Machine-learning estimates, not calculations

formula	system	method	remark	E(−/3−) - E_VBM [eV]
monoclinic hafnia	B_Hf–O_i	estimated HSE06	shallow levels aren't counted	2.66